These calculated values have been blurred a little, so none is exact

crystal  symmetry  case  method  result
HfO2  Pca21  Mg occupying one Hf site as a nearest neighbour of an empty O lattice site  approximate HSE06  complex binding energy, Mg_Hf(-2) + v_O(-2) → Mg_Hf–v_O(-4) -0.26 eV
C  Fd-3m  Si-on-C substitution in the first coordination shell of an extra H atom between lattice sites  approximate HSE06  pair binding energy (Si_C(0) + H_i(+1) → Si_C–H_i(+1)) -0.45 eV